Surrogate-model predictions

formula  functional  remark  ideal work of separation (W_sep) [J/m^2]
Im3̄m niobium(110) on top of Fd3̄m PrPt₂(110)  ML-predicted r2SCAN+rVV10  -  3.84
P4/mmm NbRu(101) on top of I4/mmm bismuth oxytelluride (103)  ML-predicted r2SCAN+rVV10  this method failed a lab check: work of separation  2.51